Values estimated by a neural network for known or invented materials (not calculations):

PuSb4O12 (Im-3); ML-r2SCAN meta-GGA (remark: without LO-TO splitting); highest zone-center phonon frequency 803 cm-1
BaCN2 (C2); ML-r2SCANh (remark: without LO-TO splitting); highest zone-center phonon frequency 2114 cm-1
CrLiP2Se6 (C2); ML-r2SCAN+rVV10 (remark: without LO-TO splitting); highest zone-center phonon frequency 509 cm-1
Sr3Sn2MoO9 (C2/m); ML-r2SCAN+U (remark: without LO-TO splitting); highest zone-center phonon frequency 813 cm-1
CoLiH4 (I41/a); ML-r2SCAN+rVV10 (remark: without LO-TO splitting); highest zone-center phonon frequency 1917 cm-1
BiPS4 (P3121); ML-r2SCAN meta-GGA (remark: without LO-TO splitting); highest zone-center phonon frequency 598 cm-1
ScLuO3 (P2/c); ML-r2SCAN meta-GGA (remark: without LO-TO splitting); highest zone-center phonon frequency 664 cm-1
Bi2OS2 (Cmcm); ML-r2SCAN+rVV10 (remark: without LO-TO splitting); highest zone-center phonon frequency 478 cm-1
Na4P2S6 (C2/m); ML-r2SCAN meta-GGA (remark: without LO-TO splitting); highest zone-center phonon frequency 591 cm-1
Co9FeAl2 (P-6m2); ML-r2SCAN meta-GGA (remark: without LO-TO splitting); highest zone-center phonon frequency 347 cm-1
FeLiP2O7 (P1); ML-PBEsol+U (remark: without LO-TO splitting); highest zone-center phonon frequency 1183 cm-1
Pb2MnI6 (P-31m); ML-r2SCAN+U+rVV10 (remark: without LO-TO splitting); highest zone-center phonon frequency 148 cm-1
ReHoYO5 (P4/n); ML-r2SCAN meta-GGA (remark: without LO-TO splitting); highest zone-center phonon frequency 804 cm-1
Er4BSe3 (Cmmm); ML-r2SCAN meta-GGA (remark: without LO-TO splitting); highest zone-center phonon frequency 422 cm-1
CrV6Mn3O23 (C2221); ML-r2SCAN+U (remark: without LO-TO splitting); highest zone-center phonon frequency 1020 cm-1
SrBr2O6 (R3m); ML-r2SCANh (remark: without LO-TO splitting); highest zone-center phonon frequency 872 cm-1
SrAl2S4 (Cccm); ML-r2SCAN meta-GGA (remark: without LO-TO splitting); highest zone-center phonon frequency 523 cm-1
RbNi2(BO3)Cl2 (R32); ML-r2SCAN meta-GGA (remark: without LO-TO splitting); highest zone-center phonon frequency 1243 cm-1
RhRbH4 (P-1); ML-r2SCAN meta-GGA (remark: without LO-TO splitting); highest zone-center phonon frequency 2109 cm-1
C5H8N4O (P21/c); ML-r2SCAN meta-GGA (remark: without LO-TO splitting); highest zone-center phonon frequency 3347 cm-1
Bi3Ge3O10F (P21/c); ML-r2SCAN meta-GGA (remark: without LO-TO splitting); highest zone-center phonon frequency 860 cm-1
Hf4Zn6Ba7O21 (F-43m); ML-PBE0 (remark: without LO-TO splitting); highest zone-center phonon frequency 756 cm-1
Rh4W2ZrSb4 (P1); ML-r2SCAN meta-GGA (remark: without LO-TO splitting); highest zone-center phonon frequency 255 cm-1
Co(ClO4)2 (R-3); ML-r2SCANh (remark: without LO-TO splitting); highest zone-center phonon frequency 1297 cm-1
CuMn6ScMgSe9 (P21/m); ML-HSEsol (remark: without LO-TO splitting); highest zone-center phonon frequency 275 cm-1
Cd2Zr10SrP12O53 (Fdd2); ML-r2SCAN meta-GGA (remark: without LO-TO splitting); highest zone-center phonon frequency 1193 cm-1
InAgTeO (Cc); ML-r2SCAN+rVV10 (remark: without LO-TO splitting); highest zone-center phonon frequency 512 cm-1
Zn2BaAsP (P-3m1); ML-r2SCAN+rVV10 (remark: without LO-TO splitting); highest zone-center phonon frequency 267 cm-1
SrBa3O4 (Pm-3m); ML-r2SCAN meta-GGA (remark: without LO-TO splitting); highest zone-center phonon frequency 256 cm-1
CaLiBr3Cl2 (Ima2); ML-HSEsol (remark: without LO-TO splitting); highest zone-center phonon frequency 341 cm-1
Hf6CsO11N (C2/c); ML-r2SCAN meta-GGA (remark: without LO-TO splitting); highest zone-center phonon frequency 884 cm-1
Ni4Ag3F12 (P4/mmm); ML-r2SCAN meta-GGA (remark: without LO-TO splitting); highest zone-center phonon frequency 491 cm-1